# Output of a DFT surrogate for real and hypothetical materials

| compound | symmetry | theory | zero point energy [meV/atom] |
|---|---|---|---|
| monoclinic F6 Rb3 Sc1 | P2₁/c, no. 14 | ML-r²SCAN | 36.0 |